Estimates, from a fitted model

Table. ML-estimated forbidden gap [eV].
bismuth thallium indium bromide (Bi1.61Tl3In0.39Br9) = 2.47
Ba3P2(SO4)4 = 6.65
TaHVPO7 = 2.33
ScPbSeO = 1.11
Ba3Ta0.02Nb1.98ZnO9 = 3.76
YBiP2O8 = 4.48
LiCaN0.5Br0.5 = 1.65
neodymium indium sulfide (Nd11In4S22) = 1.89
NaZnAs3S6 = 2.23
ZnS0.79Mo0.21O4 = 3.79
orthorhombic barium niobium silver selenide (BaNbAgSe3) [Cmcm] = 0.83
SrB5.96Mg0.04 = 1.34
Mg3SbO = 1.27
cesium scandium hydride (Cs3ScH6) = 3.82
rubidium terbium chloride (Rb3Tb2Cl9) = 6.22
Sb2Te2.9S0.1 = 0.32
aluminum barium dysprosium phosphide (AlBa3DyP4) = 1.34
Y2SeO2 [P-3m1] = 3.71
AgLaO2 = 3.60
cesium strontium iodide (CsSrI3) = 5.12
europium chromium gallium telluride (Eu2CrGaTe5) = 0.61
K2CeN2 = 1.70
P26S15 = 2.34
BaNa2Sr4Fe4O12 = 2.24
Li2Cd0.92Zn0.08GeSe4 = 2.19
Bi2BeO4 [Pnma] = 2.77
magnesium hafnium titanium oxide (MgHf0.1Ti0.9O3) = 3.93
Sr3P3O10F = 7.50
Eu3Sb4S8.6O0.4 = 1.27
cesium rhenium hydride (Cs2ReH9) = 5.07
LiSc(TeO3)2 [Pnma] = 4.22
barium erbium copper sulfide (Ba3Er3Cu3S11) = 2.10